{"formula": "In4CuSr2Ge3", "sg": "P-4m2", "xc": "ML-DFT (r2SCAN)", "single-crystal elastic constant C11 [GPa]": 67}
{"formula": "Sc6Ni5Pd", "sg": "Cmmm", "xc": "ML-DFT (r2SCAN)", "single-crystal elastic constant C11 [GPa]": 183}
{"formula": "Ca2BaP2O8", "sg": "R-3", "xc": "ML-DFT (r2SCAN)", "single-crystal elastic constant C11 [GPa]": 160}
{"formula": "Nb2Ge7Bi7Te17", "sg": "C2", "xc": "ML-r2SCAN+rVV10", "single-crystal elastic constant C11 [GPa]": 68}
{"formula": "C10H5BrI2N2", "sg": "P21", "xc": "ML-r2SCAN+rVV10", "single-crystal elastic constant C11 [GPa]": 21}
{"formula": "GaTi6Sb", "sg": "Pm-3", "xc": "ML-DFT (r2SCAN)", "single-crystal elastic constant C11 [GPa]": 209}
{"formula": "Co7FeScB3", "sg": "Cmm2", "xc": "ML-DFT (r2SCAN)", "single-crystal elastic constant C11 [GPa]": 339}
{"formula": "SrCa2RuH8", "sg": "P-3m1", "xc": "ML-DFT (r2SCAN)", "single-crystal elastic constant C11 [GPa]": 102}
{"formula": "Cs2Sb12I12", "sg": "R-3", "xc": "ML-r2SCAN+rVV10", "single-crystal elastic constant C11 [GPa]": 25}
{"formula": "Mn2HfMg", "sg": "I4/mmm", "xc": "ML-DFT (r2SCAN)", "single-crystal elastic constant C11 [GPa]": 136}
{"formula": "double perovskite ErNaCs2Cl6", "xc": "ML-r2SCAN+rVV10", "single-crystal elastic constant C11 [GPa]": 49}
{"formula": "Zr2ScTa4SiSn2Se6", "sg": "I4mm", "xc": "ML-DFT (r2SCAN)", "single-crystal elastic constant C11 [GPa]": 212}
{"formula": "ZrFeEr", "sg": "P-62m", "xc": "ML-DFT (r2SCAN)", "single-crystal elastic constant C11 [GPa]": 120}
{"formula": "Au9Pt6Pd6CaSr2", "sg": "R-3m", "xc": "ML-DFT (r2SCAN)", "single-crystal elastic constant C11 [GPa]": 216}
{"formula": "FeRb2C4O4", "sg": "Fddd", "xc": "ML-DFT (r2SCAN)", "single-crystal elastic constant C11 [GPa]": 34}
{"formula": "MgCaTe2", "sg": "Imm2", "xc": "ML-r2SCAN+rVV10", "single-crystal elastic constant C11 [GPa]": 66}